All values below are estimates from a machine-learned model of what the named method would give, not calculations or measurements. Some random noise has been added.

Density functional theory with surrogate DFT-r2SCAN puts the relaxed separation energy per unit area for a layer of Cu(111) on a substrate of Ti-terminated Ti2SC(0001) (211 MAX type) with a sheet density of 6.5e14 C atoms per cm² sandwiched between them (remark: not checked against measurements) at 2.6 J m-2.
We consider an overlayer of W(110) on YF3(001) (β-YF3 type) with H at a dose of 6.9e14 cm^-2 at the buried interface (remark: this method failed a lab check: a work of adhesion's change between two substrates), for which the surrogate r2SCAN+rVV10 interfacial work of separation is 0.7 J m-2.
Note on ZrC(001) (rock salt type) covered first with S at an areal density of 11.5 nm^-2 and then with Mg(0001) (remark: this method has passed no lab check, and failed one on pairs that react): interfacial work of separation (both surfaces relaxed, impurity retained by the one that binds it more strongly) with surrogate r2SCAN+rVV10 is 0.6 J m-2.
For a film of Pb(111) on MgO(110) (rock salt type) with N at 0.86 monolayer coverage at the interface (remark: this method failed a lab check: a work of adhesion's change between two substrates), the surrogate r2SCAN+rVV10 work of separation is about 0.2 J m-2.
Here the relaxed work of separation (cost per unit area of detaching the film, with the impurity on the more favourable face) for Bi(0001) in contact with WO3(001) (monoclinic tungsten trioxide type) across an interface containing 6.5e14 atoms/cm² of F (remark: this method failed a lab check: a work of adhesion's change between two substrates) is given by surrogate r2SCAN+rVV10 as 0.8 J m-2.
For In(101) on SrO(001) (rock salt type) with an amount of B equivalent to 1.23 ML where the two meet (remark: not checked against measurements), the work of adhesion (energy per area to part the interface into relaxed surfaces, leaving the impurity where the energy is lower) expected from surrogate DFT-r2SCAN is 1.17 J m-2.
